Machine-learning estimates, not calculations

Compound & Functional & Remark & Work of separation [J/m²] \\
\hline
orthorhombic ScAlO3(100) on orthorhombic perovskite BaTiO3(010) & ML-predicted r2SCAN+rVV10 & - & 1.6 \\
Bi(0001)/LaGaO3(100) & ML-predicted r2SCAN+rVV10 & this method failed a lab check: a work of adhesion's change between two substrates & 0.45 \\
cubic BaF2(110) on rhombohedral CaCN2(01-12) & ML-predicted r2SCAN+rVV10 & - & 0.57 \\
anosovite-type Ta3N5(001) on rhombohedral MnTiO3(01-12) & ML-predicted r2SCAN+rVV10 & - & 1.83 \\